These calculated values have been blurred a little, so none is exact

α-quartz GeO2 [P3121], F on O's site next to a vacancy of Ge; approximate HSE06 (remark: a lower state of F_O–v_Ge(+2) may be missing; F_O–v_Ge can rearrange into a lower defect; v_Ge can rearrange into a lower defect); fixed-charge binding energy (q = +2) 3.7 eV
polar orthorhombic HfO2, La on Hf's site next to Si on Hf's site; approximate HSE06; binding energy evaluated at mid-gap 0.85 eV
wurtzite AlN, complex of the Ti_Al substitutional defect and substitutional Ga on the Al site at nearest-neighbour separation; approximate HSE06; neutral complex dissociation energy 0.06 eV
α-quartz SiO2, single F interstitial as a nearest neighbour of interstitial H; approximate HSE06 (remark: F_i can rearrange into a lower defect); complex binding energy for total charge +1 0.69 eV
monoclinic Ga2O3, Li on Ga's site next to Si on Ga's site; approximate HSE06; transition level above valence band (0/-1) 1.82 eV
4H-SiC, F on the C sublattice with P substituting for Si as its nearest neighbour; approximate HSE06; binding energy of the +1 complex 0.73 eV
wurtzite GaN, nearest-neighbour pair of the F interstitial and Cd at a site normally held by Ga; approximate HSE06 (remark: Cd_Ga–F_i(+1) can rearrange into a lower defect; Cd_Ga–F_i can rearrange into a lower defect; F_i can rearrange into a lower defect); complex binding energy for total charge +1 0.4 eV
monoclinic ZrO2 [P21/c], 1NN complex of the Ca-on-Zr substitution with the O vacancy; approximate HSE06 (remark: the host may rearrange around Ca_Zr–v_O(+2); a lower state of Ca_Zr–v_O(+2) may be missing); +2/0 level, VBM-referenced 0.78 eV
bixbyite In2O3 [Ia-3], nearest-neighbour pair of one Ge atom in place of a host In atom and C substituting for O; approximate HSE06 (remark: at or just beyond a band edge in HSE06); transition level for +3/0 relative to the VBM 2.9 eV
BN [F-43m], Pd interstitial [+2], zinc-blende, unpaired electrons: 2; approximate r2SCAN (remark: If the spin changes on the way, to 0 unpaired electrons, the barrier in r2SCAN could be as low as 2.29 eV; In HSE06 the form with 0 unpaired electrons is 0.10 eV lower, and its own barrier is 2.36 eV); long-range migration barrier (in all three dimensions) 2.46 eV
sapphire (Al2O3), hafnium replacing an aluminum atom paired with nitrogen on the oxygen site; approximate HSE06; charge-neutral pair binding energy 4.96 eV
ZB GaAs, Be_Ga-Ga_As complex; approximate HSE06; binding energy (positive if they attract) (Be_Ga(-1) + Ga_As(-1) → Be_Ga–Ga_As(-2)) -0.37 eV
wurtzite BeO, vacant O site and one Li atom in place of a host Be atom on neighbouring sites; approximate HSE06; energy gain upon Li_Be(-1) + v_O(+2) → Li_Be–v_O(+1) 2.31 eV
zincite (ZnO), silicon substituting for zinc next to a H_i interstitial; approximate HSE06; binding energy (positive if they attract) (Fermi level at the conduction band's bottom) -0.5 eV
InP, Si interstitial with charge +2, zinc-blende; approximate HSE06; migration barrier (in all three dimensions) 1.81 eV
2H-WS2 [P63/mmc], O-on-S substitution in the first coordination shell of O occupying one S site; approximate HSE06; equilibrium binding energy at the conduction band's bottom -0.16 eV
HfSiO4 [I41/amd], Si replacing a Hf atom paired with Ti in place of one Hf atom; approximate HSE06; transition level above valence band (+1/0) 1.44 eV
beta-Si3N4, V_N vacancy paired with a vacancy on the Si site; approximate HSE06 (remark: v_Si can rearrange into a lower defect); binding energy of the pair in charge state +1 3.6 eV
crystalline InGaZnO4, with Ga and Zn ordered in rows, Al on Zn's site next to interstitial F; approximate HSE06 (remark: F_i can rearrange into a lower defect); binding energy when E_F lies at the conduction band's bottom 0.49 eV
diamond cubic Si [Fd-3m], N atom occupying a Si site beside an Au_Si substitution; approximate HSE06; pair binding energy for a Fermi level at the valence band's top 1.12 eV